| Compound | Space group | System | Theory | Remark | Result |
|---|---|---|---|---|---|
| PbGeI4 | C2/m | - | ML-HSE06+D3 | - | predicted band-gap energy 2.53 eV |
| ZnCd3Te4 | P-43m | - | ML-DFT-r2SCAN | - | average linear thermal expansivity at T = 300 K 6.5 ppm/°C |
| non-crystalline Sb38S62 (at.%) | - | - | ML-r2SCAN+D3 | a learned potential made the glass | form. energy -0.21 eV atom⁻¹ |
| Mg2GaSbN4 | #31 | evaluated at temperature T = 300 K | ML-DFT-r2SCAN | - | isotopically pure lattice thermal conductivity 64 W m⁻¹ K⁻¹ |
| ZnTe/HgxMg1−xSe (x = 0.5) on ZnTe(001) | - | - | ML-HSE06 + spin-orbit coupling | this method failed a lab check | conduction band offset ΔEc (positive if lower in ZnTe) -1.39 eV |
| HfV3Pd2Se15 | #63 | - | ML-r2SCAN+rVV10 | - | plasma frequency ωp 1.92 eV |
| film of ZrIr2 on InP(110) | - | - | ML-DFT-r2SCAN | - | interfacial energy γ 0.56 J/m^2 |
| YNi2RuB | I-4 | - | ML-DFT-r2SCAN | - | K0 174 GPa |
| Sc2Ti2O7 | C2/m | (010) surface, from the bulk band edges | ML-DFT-r2SCAN | - | ionization potential 6.97 eV |
| amorphous Te59Ba41 oxide | - | - | ML-r2SCAN+rVV10 | a learned potential made the glass | Young's modulus (Y) 32.1 GPa |
| Sc4Ni2Hg5 | #139 | - | ML-DFT-r2SCAN | - | plasma frequency ωp 3.65 eV |
| In6Sb2Se9S3 | #1 | temperature: 300 | ML-r2SCAN+rVV10 | - | isotopically pure average lattice thermal conductivity at 300 K (r2SCAN, BTE) 0.69 W m⁻¹ K⁻¹ |